Machine-learning estimates, not calculations

According to surrogate r2SCAN+rVV10, the cubic InTe(100)/orthorhombic CaSO₄(010) interface (remark: this method failed a lab check: work of separation) has an interface separation energy of 0.25 J m⁻².

According to surrogate r2SCAN+rVV10, the Re(0001)–MnP-structured NiGe(011) interface (remark: this method has passed no lab check, and failed one on pairs that react) has a work of interfacial separation per unit area of 2.94 J m⁻².